Estimated by a model fitted to DFT

| compound | space group | case | method | remark | result |
|---|---|---|---|---|---|
| α-quartz SiO2 | - | single Ca atom replacing Si with Li at an interstitial site as its nearest neighbour | ML-predicted HSE06 | shallow levels aren't counted | ε(+1/0) referenced to the valence band edge 1.46 eV |
| hexagonal La2O3 | P-3m1 | Li_La substitution beside a Li_La substitution | ML-estimated HSE06 | shallow levels aren't counted | transition level above valence band (0/-2) 1.56 eV |
| beta-Si3N4 | P63/m | Nb occupying one Si site and substitutional Y on the Si site on neighbouring sites | ML-estimated HSE06 | shallow levels aren't counted | location of ε(0/-1) above the valence band edge 3.76 eV |
| HfZrO4 | Pc | Re_Hf substitutional defect and a single Ta atom replacing Hf side by side, an ordered alloy | estimated HSE06 | shallow levels aren't counted | energy of the +4/+3 transition above the valence band top 2.32 eV |
| zircon (ZrSiO4) | - | one P atom in place of a host Si atom paired with one Ta atom in place of a host Zr atom at nearest-neighbour distance | estimated HSE06 | shallow levels aren't counted | E(0/-1) − E_VBM 5.47 eV |
| baddeleyite (ZrO2) | - | nearest-neighbor pair of a Ni_i interstitial and Ge substituting for Zr | ML-predicted HSE06 | shallow levels aren't counted | transition level above valence band (+3/+2) 0.91 eV |
| 2H-MoS2 | P63/mmc | substitutional Ba on the Mo sublattice paired with Hf in place of one Mo atom | ML-predicted HSE06 | shallow levels aren't counted | transition level above valence band (-1/-2) 0.77 eV |
| wurtzite AlN | - | complex of Lu substituting for Al and substitutional N on the Al sublattice | ML-HSE06 | shallow levels aren't counted | -2/-3 level relative to the VBM 4.55 eV |
| 4H-SiC | - | single K atom replacing Si immediately neighbouring one Fe atom in an interstitial position | ML-HSE06 | shallow levels aren't counted | ε(-1/-2) referenced to the valence band edge 2.14 eV |
| polar orthorhombic HfO2 | - | nearest-neighbor pair of a Co interstitial and an extra, interstitial Be atom | ML-HSE06 | shallow levels aren't counted | energy of the 0/-1 transition above the valence band top 4.93 eV |
| orthorhombic Si2N2O | - | Ga_Si substitutional defect adjacent to the F_i defect | ML-estimated HSE06 | shallow levels aren't counted | (+1/0) level measured from the valence band maximum 0.06 eV |
| zinc-blende BN | - | C at a site normally held by B as a nearest neighbour of substitutional P on the N site | surrogate HSE06 | shallow levels aren't counted | +1/-1 thermodynamic level (from VBM) 4.71 eV |
| c-Si | - | complex of Se at a site normally held by Si and a single Ag atom replacing Si at nearest-neighbour separation | ML-predicted HSE06 | shallow levels aren't counted | thermodynamic charge transition level (0/-1) from the valence band 0.96 eV |
| C | Fd-3m | H_i-Li_i complex | estimated HSE06 | shallow levels aren't counted | E(+1/0) − E_VBM 1.86 eV |
| zinc-blende SiGe | - | 1NN complex of interstitial H with an interstitial K atom, an ordered alloy | estimated HSE06 | shallow levels aren't counted | ε(+2/0) above the valence band maximum 0.08 eV |
| crystalline InGaZnO4, with Ga and Zn ordered in rows | - | nearest-neighbor pair of a manganese atom occupying a gallium site and calcium substituting for gallium | ML-HSE06 | shallow levels aren't counted | ε(0/-1) referenced to the valence band edge 1.63 eV |
| tetragonal SrTiO3 | - | Mn_Sr-H_i complex | estimated HSE06 | shallow levels aren't counted | E(+3/+2) − E_VBM 0.59 eV |
| rutile GeO2 | P42/mnm | vacancy of Ge next to interstitial vanadium (V, which isn't a vacancy) | estimated HSE06 | shallow levels aren't counted | double acceptor level (-/2-) above E_v 2.65 eV |
| rock-salt MgO | - | Sb at a Mg site next to a N atom at an interstitial site | ML-estimated HSE06 | shallow levels aren't counted | transition level above valence band (+3/+2) 1.32 eV |
| Cu2O | Pn-3m | Sb-on-Cu substitution immediately neighbouring an extra H atom between lattice sites | ML-predicted HSE06 | shallow levels aren't counted | thermodynamic +1/0 level above the valence band 1.75 eV |
| wurtzite GaN | P63mc | F_i-N_i complex | ML-predicted HSE06 | shallow levels aren't counted | ε(0/-1) − E_V 2.5 eV |
| rhombohedral LaAlO3 | - | one W atom in place of a host La atom immediately neighbouring N at a site normally held by O | ML-predicted HSE06 | shallow levels aren't counted | ε(-1/-2) referenced to the valence band edge 4.94 eV |
| β-Ga2O3 | C2/m | N_O-Re_Ga complex | surrogate HSE06 | shallow levels aren't counted | transition level for 0/-1 relative to the VBM 4.15 eV |
| rutile SnO2 | P42/mnm | nearest-neighbour pair of the Na_Sn substitutional defect and substitutional Be on the Sn site | ML-predicted HSE06 | shallow levels aren't counted | energy of the -2/-3 transition above the valence band top 1.91 eV |